Surrogate-model predictions

A nearest-neighbor pair of a vacant Ge site and Ti substituting for Ge in rutile GeO2 was studied in ML-HSE06 (remark: shallow levels aren't counted), where its CBM-referenced depth of ε(+1/0) equals 3.73 eV.